Learned estimates of DFT results for real and hypothetical materials

compound	space group	case	theory	remark	result
glassy C:H (15 at.% H, density 2.746 g/cm³)	-	-	ML-r2SCAN+rVV10	a learned potential made the glass	formation energy per atom (E_form) 0.50 eV atom⁻¹
tetragonal Y5N4F	I4/m	-	ML-r²SCAN	-	predicted band gap Eg 0.00 eV
amorphous Mo49Al23Hf19Sc9 oxide	-	-	ML-r2SCAN with HSE06's shift	a learned potential made the glass; this method failed a lab check	predicted Eg (Tauc) 4.10 eV
hexagonal Sr4Ta2O9	P6_3/m	substitutional bromine on the oxygen site (BrO)	ML-HSE06	further charges may be stable	(0/+1) defect level above the top of the valence band 4.51 eV
amorphous Ga48La48V4 oxide	-	-	ML-HSE06	a learned potential made the glass	predicted electronic gap counting tail states 4.70 eV
SiTe2 (01-11) [P-3m1]/CaPtO3 (010) [Cmcm] junction, fit 2	-	-	ML-r2SCAN+rVV10	this method failed a lab check	separation work 1.17 J/m²
rhombohedral BaCO3	R3c	-	ML-HSE06	-	electronic contribution to the dielectric constant 2.66
tetragonal Nb4Cu4AlGe3	I4/m	-	ML-GGA-PBEsol	-	incompressibility 178 GPa
orthorhombic K3CoSn4	Pmmn	(100) face, from the bulk band edges	ML-r²SCAN	-	IP 3.16 eV
monoclinic TlAs2Se4F	C2/m	-	ML-r2SCAN+rVV10	-	hole effective mass 0.67 m_e
cubic MnBe	Fd-3m	-	ML-r²SCAN	-	average linear thermal expansion coefficient at 300 K 12.7 10⁻⁶/K
monoclinic Sr3KO2(O2)2	P2_1/c	-	ML-r2SCAN+U+rVV10	-	shear elastic modulus 27.5 GPa